Estimated by a model fitted to DFT

formula	method	remark	result
PtCoO2(0001)/HfMo2(110) junction	ML-predicted r²SCAN+rVV10	-	work per unit area to separate the interface into two free surfaces 6.92 J m-2
V2AlC(0001)/LaPb3(110) junction	ML-predicted r²SCAN+rVV10	-	work per unit area to separate the interface into two free surfaces 2.75 J m-2
Pt6Si5(001)/Nb4AlC3(0001) junction	ML-predicted r²SCAN+rVV10	-	work per unit area to separate the interface into two free surfaces 4.44 J m-2
interface between Sn(100) and BaWO4(101)	ML-predicted r²SCAN+rVV10	this method failed a lab check: a work of adhesion's change between two substrates	reversible work per unit area to separate the interface into two free surfaces 0.44 J m-2
Im-3m Na(110) on P4/mmm NbRu(101)	ML-predicted r²SCAN+rVV10	-	work per unit area to separate the interface into two free surfaces 1.48 J m-2
Mg(0001)/Li3Sb(110) junction	ML-predicted r²SCAN+rVV10	this method failed a lab check: work of separation	work per unit area to separate the interface into two free surfaces 0.79 J m-2
ZrNi3(10-10)/LaCuO3(01-12) junction	ML-predicted r²SCAN+rVV10	-	work per unit area to separate the interface into two free surfaces 5.52 J m-2
B6As(01-12)/AlGaN2(010) [wurtzite (10-10)] junction	ML-predicted r²SCAN+rVV10	-	work per unit area to separate the interface into two free surfaces 2.99 J m-2